Estimated by a model fitted to DFT

rhombohedral Sb(0001)/cubic Na₂Se(111) interface
functional: ML-predicted r²SCAN+rVV10
remark: this method failed a lab check: work of separation
work of separation: 0.25 J m-2

Pm-3m TbZn(100) on P4/mmm BaNb4O6(001)
functional: ML-predicted r²SCAN+rVV10
work of separation: 2.42 J m-2